Machine-learned estimates follow: all values approximate what the named method would give, and none is a calculation or measurement. Some random noise has been added.

For the As_Si substitutional defect at the plane of contact between amorphous HfO1.22N0.52 and SiGe(001) (remark: an idealized interface; a learned potential made the glass), the ML-estimated r2SCAN bulk-to-interface transfer energy (dopant energy at the best interface site minus that in the semiconductor) is about -0.59 eV.
The ML-estimated r2SCAN value of the work of separation (relaxed, with the impurity staying on whichever surface gives the lower energy) for the Os(0001)/B-type pentoxide-type Nb2O5(111) junction incorporating 4.0 atoms of Al per square nanometre (remark: not checked against measurements) is 1.74 J/m2.
Density functional theory with ML-estimated HSE06 puts the binding energy (neutral pair relative to its separate neutral parts, positive if bound) for the 1NN complex of a single Pd interstitial with the Na-on-Si substitution in Si at about 2.8 eV.
With ML-estimated HSE06, the neutral binding energy (referenced to the two isolated neutral defects, positive if pairing is favoured) for interstitial W as a nearest neighbour of a substitutional vanadium atom in Si is about 1.90 eV.
We consider the first-neighbour pair formed by one Hf atom in place of a host Si atom and the V_Si defect in zircon, ZrSiO4, for which the ML-estimated HSE06 pair binding energy (energy of the isolated neutral defects minus that of the neutral pair) is about 2.38 eV.
Here the attachment energy (one extra neutral interstitial joining a neutral cluster, positive if bound) for Ge containing interstitial Zr attached to a single P3V defect is given by ML-estimated HSE06 as 3.29 eV.
Using ML-estimated HSE06, we find that the complex binding energy (sum of the two neutral formation energies minus that of the neutral pair) for Sn on the Y sublattice and a single Ag interstitial on neighbouring sites in Y2O3 is 0.46 eV.
Within ML-estimated HSE06, the binding energy (neutral pair relative to its separate neutral parts, positive if bound) for Zr at a site normally held by Zn with the Mo_i defect as its nearest neighbour in zinc-blende ZnTe comes to 1.4 eV.
Method: ML-estimated HSE06; property: incremental binding energy (separate cluster and interstitial minus the combined complex, all neutral); structure: one Cl atom in an interstitial position added to the Ga4V cluster in germanium; value: 5.1 eV.
For SiGe, ordered as zinc blende (the real alloy is random) with N occupying one Si site sitting right next to an extra Ag atom between lattice sites, the binding energy (energy released when two neutral defects form a neutral pair) expected from ML-estimated HSE06 is about 1.10 eV.
In the case of the nearest-neighbour pair of interstitial Ag and substitutional Nb on the Si site in silicon, the binding energy (neutral pair relative to its separate neutral parts, positive if bound) from ML-estimated HSE06 is 2.3 eV.
We consider one O atom in place of a host Si atom and F on the Ge sublattice in adjacent positions in the SiGe lattice, for which the ML-estimated HSE06 defect binding energy (pair and separate parts all uncharged, positive means bound) is 2.05 eV.
Note on a pair of adjacent defects in Si (Fd-3m) comprising Ti on a host lattice site and an extra Au atom between lattice sites: binding energy (separated minus paired, all defects neutral) with ML-estimated HSE06 is 2.9 eV.
Note that the ML-estimated r2SCAN segregation energy (energy change on moving the dopant from inside the semiconductor to its most stable interface site) for a single Bi atom replacing Si at the interface between ScZn (relaxed from COD 1527719) and Si(001) (remark: an idealized interface) is -1.6 eV.
For the relaxed film-substrate work of separation for the interface between CuAu(101) and Si-ended X1 oxyorthosilicate-type La2SiO5(010) containing an amount of Cr equivalent to 0.50 ML (remark: this method failed a lab check: a work of adhesion's change between two substrates), the ML-estimated r2SCAN+rVV10 value is 1.53 J/m².
